Properties predicted by machine learning for known or invented materials:

With ML-r2SCAN+U and HSE06, we obtain for YCrTeWO7 (Pnma, No. 62) an ε∞ of 4.68. With ML-r2SCAN+rVV10, we obtain for the neutral Rb vacancy in RbMg2Cl5 (I4/mcm, No. 140) (Rb-rich) a formation energy of 6.30 eV. Calculations on LaMnInS3 (Pnma, No. 62) with ML-r2SCAN and HSE06 yield an ε∞ of 7.28. Calculations on Hf3(BO3)4 (I-43d, No. 220) with ML-r2SCAN meta-GGA yield an electron effective mass of 2.35 m0. Calculations on the Sb vacancy in Nb4Ir5Sb5 (I-4, No. 82) with ML-DD-RSH-CAM (remark: further charges may be stable) yield a (1+/0) defect level above the top of the valence band of 0.51 eV. With ML-HSE06+SOC, we obtain for the GaSb0.5As0.5/Al0.875In0.125P interface, pseudomorphic on GaAs(001) (remark: this method failed a lab check) a VBO (GaAs0.5Sb0.5 relative to In0.125Al0.875P) of 1.52 eV. Calculations on V4Te6Mo6Rh (I4/mmm, No. 139) with ML-r2SCAN meta-GGA yield a predicted electronic band gap of 0.00 eV. Calculations on Hg0.0625Zn0.625Cd0.3125S/GaAs on Ge(110) with ML-HSE06+SOC (remark: this method failed a lab check) yield a CBO (GaAs relative to Hg0.0625Zn0.625Cd0.3125S) of 0.30 eV. With ML-r2SCAN meta-GGA, we obtain for a (112) slab of Ta8ZrGa2Sb (P4_2/mmc, No. 131) a vacuum work function of 3.83 eV. With ML-HSE06 hybrid DFT, we obtain for a (10-10) slab of O (oxygen) (P3_121, No. 152) (from the bulk band edges) an ionization potential of 7.84 eV. With ML-r2SCAN meta-GGA, we obtain for FeCo5Te (P4/mmm, No. 123) a formation energy from the elements of 0.15 eV atom⁻¹. Calculations on a (011) slab of Sn2SiS4 (P2_1, No. 4) with ML-r2SCAN+rVV10 yield an ionization potential of 5.54 eV. With ML-HSE06 hybrid DFT, we obtain for Hg on Se's site in MgHgSe2 (P-4m2) (remark: further charges may be stable) a (1+/0) defect level above the top of the valence band of 1.42 eV. Calculations on AlPO4(10−12) covered by RuAl(110) with ML-r2SCAN+rVV10 with HSE06 band edges yield an electron injection barrier of 2.86 eV. Calculations on Se on P's site in Cu4SnP10 (R3m) with ML-HSE06 hybrid DFT (remark: further charges may be stable) yield a (1+/0) defect level above the top of the valence band of 1.01 eV. With ML-HSE06+SOC, we obtain for the CdSe/Al0.6875In0.3125P interface, pseudomorphic on InAs(110) (remark: this method failed a lab check) a CBO (In0.3125Al0.6875P relative to CdSe) of 0.41 eV.